Ag2La2O2TeSe in P4mm, hydrogen in an interstitial position, in the growth that favours it most by ML-r2SCAN with HSE06 band edges (remark: further charges may be stable) → defect formation energy E^f for a mid-gap Fermi level 1.9 eV
Cr4TaN3 in P-6m2 by ML-r2SCAN meta-GGA → formation energy per atom -0.6 eV per atom
Cu2Cd2O5 in Pna21 by ML-HSE06 hybrid DFT → estimated band gap E_g 2.0 eV
Pa2Cd15Hg9P12Au2Br24 in P2/m by ML-r2SCAN+rVV10 → electron band mass 0.7 m_0
Mg2HgZnS4 in Pc by ML-HSE06 hybrid DFT → estimated band gap E_g 3.0 eV
MoO2 (molybdenum dioxide) in R3m, Mo/O site exchange, charge: 0 by ML-r2SCAN+rVV10 → swap energy ΔE_swap for two nearby atoms 12.4 eV
In4AsP3 in P-43m, interstitial Be by an ML model of the study of a defect (r2SCAN+rVV10, against HSE06's band edges) (remark: further charges may be stable) → E_form (mid-gap Fermi level, growth conditions favoring the defect) 1.5 eV
zinc blende-structured SiC(110) with a W(110) overlayer by ML-r2SCAN+rVV10 (remark: this method failed a lab check) → work of separation 4.2 J/m^2
hexagonal Ti(10-10) grown on trigonal SrZn2P2(10-11), coincidence cell 3 by ML-r2SCAN+rVV10 (remark: this method failed a lab check) → work of separation 2.1 J/m^2
non-crystalline SiNbTiOx (Si:Nb:Ti = 42:30:28) by ML-r2SCAN meta-GGA (remark: a learned potential made the glass) → static relative permittivity 11
film of RuO2 on Cd2SeTe(001) by ML-r2SCAN meta-GGA → interfacial energy 0.0 J/m^2
tetragonal Ga2Te5(121) covered by hcp Os(10-10) by ML-r2SCAN+rVV10 with HSE06 band edges (remark: this method failed a lab check) → n-type SBH 0.8 eV